In place of calculations or measurements, all entries below give a machine-learned model's estimate of what the named method would yield. Some random noise has been added.

Going by ML-HSE06, the pair binding energy (neutral charge states, negative if unbound) for the Na-on-Si substitution as a nearest neighbour of the Ti interstitial in β-Si3N4 should be 9.9 eV.
We report the ML-r2SCAN+rVV10 work of separation for the Al3Sc(111)-on-Ti-ended aluminium diboride-type TiB2(0001) interface carrying 1/3 ML of F (remark: this method has passed no lab check, and failed one on pairs that react) as 1.78 J/m².
Within the ML-HSE06 approximation, the pairwise binding energy for the Zr_i defect with one Bi atom in place of a host O atom as its nearest neighbour in SnO2 (remark: all defects neutral) takes the value 0.20 eV.
The ML-r2SCAN number for the relaxed work of separation (cost per unit area of detaching the film, with the impurity on the more favourable face) of the Ta(110)-on-wurtzite-type BeO(11-20) interface carrying Mg at 1.6 atoms per nm² (remark: not checked against measurements) is 0.65 J/m2.
ML-r2SCAN+rVV10 | CuAu(101) on SnO2(101) (rutile structure) with 9.6 atoms/nm² of Ti between them (remark: this method failed a lab check: a work of adhesion's change between two substrates) | relaxed separation energy per unit area | about 2.1 J/m2
Going by ML-HSE06, the association energy (energy released on pairing, with all species neutral) for the 1NN complex of interstitial Cl with one Se atom in place of a host P atom in GaP should be about 1.0 eV.
The ML-HSE06 prediction for the neutral-pair binding energy (positive when the pair is more stable than its separate neutral parts) of Cr on the C sublattice as a nearest neighbour of the Sb-on-C substitution in diamond is about 4.5 eV.
As for Se occupying one Si site at the Si(001) face beneath a layer of ZrW2 (remark: an idealized interface), the segregation energy with ML-r2SCAN comes out at -2.2 eV.
Next is an extra Ru atom between lattice sites at the interface that Si(110) forms with Rh2Si (Co2Si type) (remark: an idealized interface), where ML-r2SCAN puts the segregation energy (energy change on moving the dopant from inside the semiconductor to its most stable interface site) at -2.5 eV.
